Estimates, from a fitted model

Columns: ML-estimated thermal conductivity [W/(m K)]; ML-estimated volume per atom [Å³ per atom]
LiTb2AgTe4 is 0.92 29.0
Cu3NbS3.5Se0.5 is 2.84 20.4
GaGeTe3 is 1.04 29.8
MnMo4S8 (#216) is 6.8 17.41
CaBe2Sb2 is 7.3 21.7
Na7Nd2AlSi6O20 is 1.67 13.27
Cu0.55Ag0.36Au0.04InTe2 is 1.50 30.9
Cu0.68Ag0.27Tl0.03InTe2 (#122) is 1.57 30.6